Estimated by a model fitted to DFT

According to surrogate HSE06 hybrid DFT, Bi migration by the vacancy mechanism in SiC (P63mc) (4H, on Si's site, paired with a vacancy of Si, charge +3) has a migration barrier of 6.84 eV. According to ML-HSE06 hybrid DFT, interstitial yttrium diffusion in aluminium oxide (Al2O3) (R-3c, No. 167) (corundum, +3 charge state) has a migration barrier of 3.8 eV. At the estimated r2SCAN meta-GGA level, O migration by the interstitial mechanism in CaF2 (Fm-3m) (fluorite-type, charge +2) shows a migration barrier of 0.99 eV.